Learned estimates of DFT results for real and hypothetical materials (not calculations):

| Formula | Symmetry | System | Functional | Remark | Result |
|---|---|---|---|---|---|
| MgAs4 (100) [P41212]/LaGaO3 (110) [Pnma] interface | - | - | ML-r²SCAN+rVV10 with HSE06 band edges | - | ΔE_v (MgAs4 relative to LaGaO3) 3.1 eV |
| In0.6875Al0.1875Ga0.125As/Al0.25Ga0.75As0.5Sb0.5 interface (substrate: InSb(001)) | - | - | ML-HSE06 + SOC | this method failed a lab check | ΔE_v (In0.6875Al0.1875Ga0.125As relative to Al0.25Ga0.75As0.5Sb0.5) -0.3 eV |
| Te14H12Cl2N2O | No. 2 | - | ML-r²SCAN+rVV10 | - | predicted band gap 0.9 eV |
| YAl3S6 | No. 166 | sulfur vacancy diffusion, ion charge: -2, path: the easiest | ML-HSE06 on a learned potential's paths | - | activation energy for migration 1.2 eV |